Neural-network predictions for possibly hypothetical materials (not calculations):

We ran ML-r²SCAN+rVV10 with HSE06 band edges on rhombohedral B(011̄2) with a rhombohedral KLaS₂(101̄4) overlayer and found that its ΔEv (film relative to the substrate) is -2.12 eV.
When Cmce Bi2TeO6(110) on P42/mnm SnO2(101) is calculated with ML-r²SCAN+rVV10 with HSE06 band edges, the ΔEv (film relative to the substrate) is 0.31 eV.
We ran ML-r²SCAN+rVV10 with HSE06 band edges on Cmc21 ZrGeTe4(010) on R-3c Al2O3(01-12), fit 3 and found that its ΔEv (film relative to the substrate) is 3.33 eV.
We ran ML-r²SCAN+rVV10 with HSE06 band edges on Imm2 SrSi6N8(010) on Pca21 CoAsS(010) and found that its ΔEv (film relative to the substrate) is -0.68 eV.
When monoclinic AlNbO₄(001) with an orthorhombic Ba₃P₄(010) overlayer, lattice match 2 is calculated with ML-r²SCAN+rVV10 with HSE06 band edges, the ΔEv (film relative to the substrate) is 4.33 eV.
We ran ML-r²SCAN+rVV10 with HSE06 band edges on F-43m CdTe(110) on I4/mmm Rb2CaH4(001) and found that its ΔEv (film relative to the substrate) is 0.90 eV.
We ran ML-r²SCAN+rVV10 with HSE06 band edges on rhombohedral CsGeI₃(112̄0) with a tetragonal PbF₄(001) overlayer and found that its ΔEv (film relative to the substrate) is -4.26 eV.
We ran ML-r²SCAN+rVV10 with HSE06 band edges on PbFCl-type CaHBr(001) with a rhombohedral NaInS₂(101̄4) overlayer and found that its ΔEv (film relative to the substrate) is 1.32 eV.
We ran ML-r²SCAN+rVV10 with HSE06 band edges on F-43m SiC(110) on C2/c Bi2Ti4O11(20-1), fit 2 and found that its ΔEv (film relative to the substrate) is 1.36 eV.
We ran ML-r²SCAN+rVV10 with HSE06 band edges on α-B₆O(0001) with a cubic K₂Pt(110) overlayer and found that its ΔEv (film relative to the substrate) is 0.74 eV.
We ran ML-r²SCAN+rVV10 with HSE06 band edges on tetragonal Cu₂WS₄(001) with a monoclinic Ba₂ZnO₃(001) overlayer and found that its ΔEv (film relative to the substrate) is 0.52 eV.
When cubic ScNiSb(100) with a cubic CuCl(110) overlayer is calculated with ML-r²SCAN+rVV10 with HSE06 band edges, the ΔEv (film relative to the substrate) is -1.37 eV.